Estimates, from a fitted model

Recall that the ML-estimated ionization potential I_p of Sn₃As₄ is 5.23 electronvolts.